Estimates, from a fitted model

For each compound: ML-estimated bandgap [eV]; ML-estimated Debye temperature [kelvin]; ML-estimated formation enthalpy [eV/atom]
Ba7Sr2CrMo4O24: 2.9 300 -2.79
Ba$_4$Ge$_3$H$_{10}$Cl$_4$O$_{21}$: 5.8 290 -1.39
Zr$_{0.92}$Nb$_{0.08}$Se$_2$: 0.8 220 -1.45
Al$_{0.36}$Ga$_{0.64}$KO$_2$: 5.2 420 -2.45
Ba$_{0.95}$Sr$_{0.05}$Na$_2$SnS$_4$: 3.2 240 -1.39
Pt$_{0.97}$Se$_{1.2}$S$_{0.8}$: 0.8 220 -0.38
Ni$_{0.67}$S$_{1.88}$Se$_{0.12}$: 0.9 370 -0.32
Mn(ClO$_3$)$_2$: 3.4 240 -0.40
Hg7.5As4Cl5.94Br0.06: 1.8 140 -0.47
TiNb$_2$SO$_{10}$: 3.1 450 -2.50
LuAl$_3$Sn$_2$Te$_8$: 0.8 180 -0.63
Cd$_{0.01}$In$_6$Te$_{10}$Pb$_{0.99}$: 0.9 150 -0.40
Nd2ScNb0.99Ta0.01O7: 3.8 470 -3.60
Ti6Ga2SnSe11: 0.40 250 -1.11
SrH$_6$Br$_2$O$_3$ (P$\bar{1}$): 5.8 260 -1.42
Cr$_2$SeBr$_2$: 1.9 180 -0.86
CaFeTeO: 1.6 270 -1.67
InSb$_{0.04}$As$_{0.96}$: 0.36 240 -0.28
Na$_2$Cd(SnSe$_3$)$_2$: 2.1 160 -0.70
Li$_{0.8}$Ag$_{0.2}$SrCoF$_6$: 3.1 340 -3.00
K$_2$NbLiS$_4$: 3.0 210 -1.37
EuGdVPO$_8$: 3.2 410 -3.17
Rb$_5$Na$_6$B$_{11}$O$_{22}$: 5.6 350 -2.52
TeS2: 1.8 180 0.00